Estimates for ideal, clean interfaces

Compound & Theory & Work of separation W$_{sep}$ [J/m²] \\
\hline
V$_{3}$Si(100) with a Li(100) overlayer & ML-r²SCAN+rVV10 & 2.1 \\